Machine-learning estimates, not calculations

Compound  Functional  Remark  Result
F-43m CdTe(110) on Fm-3m CdF2(110)  estimated r2SCAN+rVV10  -  separation work 0.6 J m-2
P63/mmc Hf(10-11) on F-43m AlAs(100)  estimated r2SCAN+rVV10  this method failed a lab check: work of separation  separation work 2.8 J m-2
PdSi(111)/TiAl$_3$(001) interface  estimated r2SCAN+rVV10  -  separation work 3.4 J m-2
TiSi-ended Ti$_5$Si$_3$(0001) (Mn5Si3 type)–Hf(0001) interface  estimated r2SCAN+rVV10  this method has passed no lab check, and failed one on pairs that react  ideal work of separation (W$_{sep}$) 3.7 J m-2